At the ML-r2SCAN level, trigonal Sr2Ca3AlAu4 (P3, No. 143) shows a formation energy of -0.70 eV atom⁻¹. According to ML-r2SCAN, orthorhombic Ga3Pd2Pt4Au12 (Immm, No. 71) has an estimated E_gap of 0.00 eV. According to ML-r2SCAN+rVV10, amorphous Ba-Ti-Si-O (cation ratio Ba:Ti:Si = 68:17:15) (remark: a learned potential made the glass) has a modulus of elasticity in tension of 47.1 GPa. According to an ML model of a dielectric-dependent hybrid with spin–orbit coupling, the β-Al0.5In0.25Ga1.25O3/β-Al0.75In0.25GaO3 heterojunction, pseudomorphic on β-Al0.25Ga1.75O3(001) (remark: this method failed a lab check) has a valence band discontinuity ΔE_v (positive if higher in β-Al0.5In0.25Ga1.25O3) of 0.10 eV. According to ML-r2SCAN+rVV10, triclinic Na6Be3Cd9Se8S12 (P1, No. 1) has an estimated E_gap of 1.28 eV. At the ML-r2SCAN level, hexagonal MnPd2Si(10-10) surface (P6_3/mmc, No. 194) shows an E_ad of H using r²SCAN of -0.38 eV. At the ML-PBEsol+U level, rhombohedral Sr2PdIrO6 (R-3, No. 148) (remark: without LO-TO splitting) shows a maximum zone-center phonon frequency (no LO-TO splitting) of 649 cm-1. According to ML-r2SCAN, rhombohedral TmSi3Al7 (R-3c, No. 167) has a ħω_p of 4.60 eV.